compound & method & remark & result \\
\hline
Al0.3125Ga0.6875N/In0.125Al0.3125Ga0.5625N on GaN(0001) & ML-HSE06+SOC & this method failed a lab check & conduction-band offset (In0.125Al0.3125Ga0.5625N minus Al0.3125Ga0.6875N) -0.4 eV \\
junction between GaAs0.4375P0.5625 and GaP, (001) orientation, at the in-plane lattice constant of Al0.8125Ga0.1875P & ML-HSE06+SOC & this method failed a lab check & conduction-band offset (GaP minus GaAs0.4375P0.5625) -0.1 eV \\
junction between Ge and GaAs0.6875P0.3125, (001) orientation, at the in-plane lattice constant of GaAs & ML-HSE06+SOC & this method failed a lab check & conduction-band offset (GaAs0.6875P0.3125 minus Ge) 0.2 eV \\
junction between In0.5Ga0.5As0.1875P0.8125 and Al0.6875Ga0.3125As, (001) orientation, at the in-plane lattice constant of In0.25Al0.75As & ML-HSE06+SOC & this method failed a lab check & conduction-band offset (Al0.6875Ga0.3125As minus In0.5Ga0.5As0.1875P0.8125) 0.3 eV \\
junction between In0.1875Al0.75Ga0.0625As and AlP, (001) orientation, at the in-plane lattice constant of GaAs & ML-HSE06+SOC & this method failed a lab check & conduction-band offset (AlP minus In0.1875Al0.75Ga0.0625As) -0.5 eV \\
junction between In0.8125Ga0.1875As and MgS0.25Se0.75, (001) orientation, at the in-plane lattice constant of GaAs & ML-HSE06+SOC & this method failed a lab check & conduction-band offset (MgS0.25Se0.75 minus In0.8125Ga0.1875As) 1.0 eV \\
junction between In0.5625Ga0.4375Sb and In0.125Ga0.875Sb, (001) orientation, at the in-plane lattice constant of GaSb & ML-HSE06+SOC & this method failed a lab check & conduction-band offset (In0.125Ga0.875Sb minus In0.5625Ga0.4375Sb) 0.0 eV \\
junction between GaAs0.5625Sb0.4375 and In0.125Al0.875P, (110) orientation, at the in-plane lattice constant of GaAs & ML-HSE06+SOC & this method failed a lab check & conduction-band offset (In0.125Al0.875P minus GaAs0.5625Sb0.4375) -0.1 eV \\